ML estimates for known or invented materials (not simulated directly)

With ML-r²SCAN, we obtain for Ca3Li2Zn2As4 (space group Pc) an effective mass of holes of 0.39 m_0.

With ML-r²SCAN+rVV10, we obtain for C<sub>4</sub>H<sub>6</sub>N<sub>4</sub>O<sub>3</sub>S<sub>2</sub> (space group #2) an effective mass of holes of 6.5 m_0.

Calculations on MgZnAl<sub>2</sub>SnTe<sub>3</sub> (space group #7) with ML-HSE06 with spin-orbit coupling where it matters, averaged at 300 K, over all directions yield an average hole effective mass (HSE06) of 0.45 m_0.

Calculations on BaCaSc<sub>2</sub>F<sub>10</sub> (space group #139) with ML-r²SCAN yield an effective mass of holes of 6.0 m_0.